Estimates from a network trained on simulations for real and hypothetical materials (not first-principles results).

CoNi2Pt2 (space group R-3m) was studied in ML-r²SCAN, where its interband imaginary permittivity ε″ at 2 eV equals 22.1.
Mg8C2O (space group C2/m) was studied in ML-r²SCAN, where its interband imaginary permittivity ε″ at 2 eV equals 14.7.